These calculated values have been blurred a little, so none is exact

zinc-blende SiGe (space group F-43m), Sn replacing a Ge atom next to a vacancy on the Si site, an ordered alloy / approximate HSE06 (remark: Sn_Ge(0) can rearrange into a lower defect) / complex binding energy with E_F at the valence band's top: 0.8 eV
bixbyite In2O3, Si on the In site beside an Al_In substitution / approximate HSE06 (remark: the host may rearrange around Al_In–Si_In(+3)) / +3/+2 ionization level above the VBM: 0.19 eV
MoS2, mobile interstitial Cl with charge -1, bulk 2H / approximate HSE06 (remark: r2SCAN's barrier changed by -0.26 eV from the smaller supercell to the larger, so it may not be converged in the cell's size) / activation energy for migration (within the (0 0 1) plane): 0.96 eV
HfZrO4 (space group Pc), single La atom replacing Zr next to La on the Hf sublattice, an ordered alloy / approximate HSE06 / pair binding energy at total charge 0: 0.76 eV
monoclinic ZrO2 (space group P21/c), nearest-neighbour configuration of a single F atom replacing O and a single F atom replacing O / approximate HSE06 / association energy for F_O(0) + F_O(+1) → F_O–F_O(+1): 0.06 eV
ZnO (space group P63mc), vanadium migration by the interstitial mechanism, wurtzite, charge +3, unpaired electrons: 2 / approximate r2SCAN meta-GGA (remark: In r2SCAN a form with the displaced host atom further from the guest, or the host further rearranged, lies up to 0.3 eV below the lowest compact form) / migration barrier for 3D diffusion: 0.96 eV
monoclinic HfO2, vacancy on the Hf site / approximate HSE06 (remark: v_Hf(+1) can rearrange into a lower defect; the host may rearrange around v_Hf(+1); a lower state of v_Hf(+1) may be missing; the host may rearrange around v_Hf(0)) / position of the +1/0 level above the VBM: 0.67 eV
Si-I, one F atom in an interstitial position immediately neighbouring the Ga_Si substitutional defect / approximate HSE06 / binding energy when E_F lies at mid-gap: 0.92 eV
diamond (C), substitutional O on the C site in the first coordination shell of P at a site normally held by C / approximate HSE06 / binding energy (positive if they attract) (O_C(+1) + P_C(+1) → O_C–P_C(+2)): 0.01 eV
α-quartz SiO2, Hf substituting for Si next to a vacant Si site / approximate HSE06 (remark: Hf_Si–v_Si(-4) can rearrange into a lower defect; Hf_Si–v_Si(-4) has rearranged away from the named sites; Hf_Si–v_Si(-4) may not be converged; Hf_Si–v_Si can rearrange into a lower defect; v_Si(-4) may not be converged) / defect-pair binding energy for Hf_Si(0) + v_Si(-4) → Hf_Si–v_Si(-4): 1.69 eV
wurtzite GaN, nearest-neighbor pair of Sc in place of one Ga atom and Li in place of one Ga atom / approximate HSE06 / energy gain upon Li_Ga(0) + Sc_Ga(0) → Li_Ga–Sc_Ga(0): 0.03 eV
α-Al2O3 (space group R-3c), Ca on Al's site next to Ge on Al's site / approximate HSE06 / transition level above valence band (+2/+1): -0.27 eV